Output of a DFT surrogate for possibly hypothetical materials (not simulated directly):

ML-hybrid DFT (HSE06) run on InGeMoO6 (P4_2nm) finished: estimated Eg = 2.39 eV
ML-DD-r2SCANH with spin-orbit coupling run on Mg4Ti5SnO16 (Cm) finished: estimated Eg = 5.28 eV
ML-hybrid DFT (HSE06) run on KSeBr3 (P1) finished: estimated Eg = 2.56 eV
ML-hybrid DFT (HSE06) run on LaAc(BH4)6 (Fm-3) finished: estimated Eg = 6.10 eV
ML-PBE0 run on SmCrO3 (Pnma) (remark: 4f levels left out) finished: estimated Eg = 5.15 eV
ML-hybrid DFT (HSE06) run on HfMoN2 (Cm) finished: estimated Eg = 0.00 eV
ML-hybrid DFT (HSE06) run on Ca3CrN3 (P6_3/m) finished: estimated Eg = 0.10 eV
ML-hybrid DFT (HSE06) run on Yb3P2S8 (P-3m1) finished: estimated Eg = 1.56 eV
ML-hybrid DFT (HSE06) run on MnTc2O8 (C2/m) finished: estimated Eg = 2.21 eV
ML-hybrid DFT (HSE06) run on KNaSb2Se4 (P1) finished: estimated Eg = 1.73 eV
ML-HSEsol run on MgRh2O4 (Fd-3m) finished: estimated Eg = 3.20 eV
ML-hybrid DFT (HSE06) run on Rh4SbAu3 (Pm) finished: estimated Eg = 0.00 eV
ML-hybrid DFT (HSE06) run on La2TiCrSn2S8 (Pmc2_1) finished: estimated Eg = 0.87 eV
ML-hybrid DFT (HSE06) run on Ra3Hf5Pb9O31 (F-43m) finished: estimated Eg = 2.05 eV
ML-hybrid DFT (HSE06) run on Sc5Si2S3 (Pmmn) finished: estimated Eg = 0.00 eV
ML-hybrid DFT (HSE06) run on CrW2Se2S4 (R3m) finished: estimated Eg = 0.06 eV
ML-HSE06+D3 run on Al6Zn3In4Sn3Sb3As13 (I2_12_12_1) finished: estimated Eg = 1.03 eV
ML-GW (G0W0 from r2SCAN) run on Ba5Y3Zn3TaO15 (P6_3mc) finished: estimated Eg = 5.20 eV
ML-hybrid DFT (HSE06) run on NaZn2InCl6 (Pnnm) finished: estimated Eg = 4.47 eV
ML-hybrid DFT (HSE06) run on SeS3F24 (C2) finished: estimated Eg = 6.25 eV
ML-hybrid DFT (HSE06) run on PbAg2SnSe4 (Ama2) finished: estimated Eg = 1.49 eV
ML-hybrid DFT (HSE06) run on Mg3(FeO3)(CO3)(OH) (Cm) finished: estimated Eg = 3.74 eV
ML-hybrid DFT (HSE06) run on K4U3InS8 (R-3m) finished: estimated Eg = 0.27 eV
ML-hybrid DFT (HSE06) run on LiCu7Ba15AsO32 (Cm) finished: estimated Eg = 0.71 eV